Surrogate-model predictions for known or invented materials:

[ML-r²SCAN] Al₆Sc in Cmcm: αV/3 at room temperature = 15.2 ppm/°C
[ML-r2SCAN+U] Ni₂V₂K₄Ge₃O₁₂ in Fmm2: αV/3 at room temperature = 12.0 ppm/°C
[ML-r2SCAN+rVV10] BiNbTiSe₄ in P-1: αV/3 at room temperature = 13.1 ppm/°C
[ML-r²SCAN] Cu₂AgSbSe₄ in I-42m: αV/3 at room temperature = 10.2 ppm/°C